formula, theory, interface energy per unit area [J/m²]
gallium arsenide (001) covered by Rh3Te2, ML-r2SCAN, 0.5
beryllium telluride (110) covered by LaPb3, ML-r2SCAN, -0.3
"Re2P on Si(111), with segregated P", ML-r2SCAN, 0.9
InAlAs2(110) covered by europium disilicide, ML-r2SCAN, -0.1
boron arsenide (110) covered by TiPdGe, ML-r2SCAN, 1.2
Sc3FeC4 on InGaP2(110), ML-r2SCAN, -0.2
AlGaAs2(001) covered by HfCo2, ML-r2SCAN, 0.9
SiGe(110) covered by YCo5, ML-r2SCAN, 0.2